Surrogate-model predictions

## Pm3̄m Cu₃Au(110) deposited on Im3̄m Li(100)
ML-r2SCAN+rVV10 results
separation work: 2.5 J/m^2